Rough figures, taken from calculations and perturbed at random.

Going by approximate r2SCAN, the upper bound on the migration barrier (within the (0 1 0) plane) for Pd migration by the interstitial mechanism in HfO2 (Pca21, polar orthorhombic, charge 0) should be about 1.1 eV.
Next is migration of the zinc interstitial in yttrium(III) fluoride (Pnma, orthorhombic, doubly positive), where approximate r2SCAN puts the upper bound on the migration barrier (in all three dimensions) at about 1.94 eV.
Entry for migration of the copper interstitial in lanthanum sesquioxide (P-3m1, hexagonal, doubly positive, unpaired electrons: 1) (remark: The lowest form's or the saddle's largest moves, in the smaller cell and then in HSE06, add up to over 0.8 Å, so HSE06's value is less sure): approximate r2SCAN upper bound on the migration barrier (in all three dimensions) = 1.41 eV.
For Hf migration by the interstitial mechanism in SiC (P63mc, 4H, charge +4), we find the approximate r2SCAN upper bound on the migration barrier (in all three dimensions) to be about 3.21 eV.
The approximate r2SCAN functional places the upper bound on the migration barrier (in all three dimensions) for migration of the helium interstitial in germanium(IV) oxide (P3121, α-quartz, net charge 0) at about 0.89 eV.
Property: upper bound on the migration barrier (in all three dimensions); system: migration of the carbon interstitial in hafnium(IV) oxide (Pca21, polar orthorhombic, doubly negative); approximate r2SCAN value: about 2.5 eV.
Our approximate r2SCAN estimate of the upper bound on the migration barrier (in all three dimensions) for vacancy-assisted diffusion of substitutional sulfur on nitrogen sites in gallium mononitride (doubly positive) (remark: The guest and the vacancy have formal charges of one sign, so they may repel, and be kept together only by the definition) is 4.6 eV.
Next is migration of the hydrogen interstitial in yttrium oxide fluoride (R-3m, rhombohedral, singly positive), where approximate r2SCAN puts the upper bound on the migration barrier (in all three dimensions) at 1.6 eV.
Evaluating the upper bound on the migration barrier (in all three dimensions) for migration of the zinc interstitial in carbon (Fd-3m, diamond-cubic, net charge 0) (remark: At the lowest form the closed shell isn't the lowest electronic state; In r2SCAN, at the lowest form, the triplet lies only -0.04 eV from the closed shell before it relaxes, and no path was calculated in it) with approximate r2SCAN gives about 2.34 eV.
The short answer is that the approximate r2SCAN upper bound on the migration barrier (in all three dimensions) for migration of the titanium interstitial in indium gallium zinc oxide (P2/m, ordered crystalline, net charge +4) (remark: In r2SCAN a form with the displaced host atom further from the guest, or the host further rearranged, lies up to 0.9 eV below the lowest compact form) is 2.66 eV.
Approximate r2SCAN puts the upper bound on the migration barrier (in all three dimensions) for migration of the antimony interstitial in beryllium monoxide (P63mc, wurtzite, singly negative) at 1.1 eV.
We report the approximate r2SCAN upper bound on the migration barrier (within the (0 1 0) plane) for migration of the platinum interstitial in ordered Hf0.5Zr0.5O2 (Pc, ordered ferroelectric, doubly positive) as about 2.4 eV.
For migration of the chromium interstitial in aluminum(III) oxide (C2/m, θ-phase, net charge 0, unpaired electrons: 4), approximate r2SCAN gives the upper bound on the migration barrier (within the (2 0 1) plane) as 2.77 eV.
The approximate r2SCAN result for the upper bound on the migration barrier (in all three dimensions) of migration of the nitrogen interstitial in hafnium(IV) oxide (P21/c, monoclinic, triply negative) (remark: The r2SCAN search in 96 sites also met a path whose top is at only about 1.3 eV) is 2.76 eV.
Entry for migration of the phosphorus interstitial in hafnium(IV) oxide (Pca21, polar orthorhombic, net charge +5): approximate r2SCAN upper bound on the migration barrier (within the (0 1 0) plane) = about 1.68 eV.
The value we adopt for the approximate r2SCAN upper bound on the migration barrier (in all three dimensions) of migration of the ruthenium interstitial in zinc monoxide (doubly positive) (remark: At the highest saddle the closed shell isn't the lowest electronic state; If the spin changes on the way, to 4 unpaired electrons, the barrier in r2SCAN in the smaller cell could be as low as 1.13 eV; If the spin changes on the way, to 2 unpaired electrons, the barrier in r2SCAN could be as low as 1.01 eV; If the spin changes on the way, to 2 unpaired electrons, the barrier in HSE06 could be as low as 1.35 eV) is 1.84 eV.
Going by approximate r2SCAN, the upper bound on the migration barrier (in all three dimensions) for vacancy-assisted diffusion of substitutional tin on titanium sites in titanium disilicide (Fddd, C54) should be 4.24 eV.
